Properties predicted by machine learning for known or invented materials.

We ran ML-r2SCAN on Cd1 O12 Si4 Sr3 (space group Pm) and found that its hole mass is 7 m_e.
When C2H6BF4N5 (space group P-1) is calculated with ML-r2SCAN+rVV10, the hole mass is 6 m_e.
We ran ML-r2SCAN on Ba4Al6WO16 (space group Pmmm) and found that its hole mass is 3 m_e.
We ran ML-r2SCAN on Sr3WO2(TeO3)4 (space group C2/c) and found that its hole mass is 6 m_e.
When Au2 S4 Sr1 (space group P21/m) is calculated with ML-r2SCAN, the hole mass is 1.3 m_e.
We ran ML-r2SCAN+rVV10 on Ba3 La1 Po6 Sc1 (space group R-3c) and found that its hole mass is 0.6 m_e.
We ran ML-r2SCAN+rVV10 on N4H12AlLi (space group P21/c) and found that its hole mass is 8 m_e.
When (C6H8N2)(C6Te2F4) (space group P-1) is calculated with ML-r2SCAN+rVV10, the hole mass is 2.5 m_e.